La6YNiBi3Au (R-3m, rhombohedral) | ML-DFT-r2SCAN | rigidity modulus 22.2 GPa
Sr2PtGa (R3m, rhombohedral) | ML-DFT-r2SCAN | plasma frequency 3.91 eV
Ta5CrRu4 (P4/mmm, tetragonal), (201) slab | ML-DFT-r2SCAN | work function 4.12 eV
ScPtZn (Cmcm, orthorhombic) | ML-DFT-r2SCAN (remark: without LO-TO splitting) | highest-frequency Γ mode without LO–TO splitting 250 1/cm
SrLaZnRuO6 (Pc, monoclinic) | ML-r²SCAN and HSE06 | electronic contribution to the dielectric constant 5.29
ordered ZnTe0.25S0.75 (P3m1, trigonal), substitutional N on the S site (NS) | ML-r²SCAN+rVV10 with HSE06 band edges (remark: further charges may be stable) | acceptor ionization energy (0/−) 0.06 eV
Mo6Fe3GaN2 (C2, monoclinic), neutral N vacancy (VN), nitrogen chemical potential at its upper limit | ML-DFT-r2SCAN | E_f 1.57 eV
AuInSi2As4 (I-4, tetragonal), (105) slab | ML-DFT-r2SCAN | surface energy 0.59 J m-2